# Neural-network predictions for materials that may not exist (not calculations)

[ML-r²SCAN] Ti2Nb2Ir10RuRh (P2/m): predicted E_gap = 0.00 eV
[ML-PBEsol] Ra2Be2AlH8F3 (P1): predicted E_gap = 3.96 eV
[ML-r²SCAN] Pd2AuMn9 (P-3m1): predicted E_gap = 0.00 eV
[ML-r²SCAN] Y32Al8TeSe16S7 (P2/m): predicted E_gap = 0.00 eV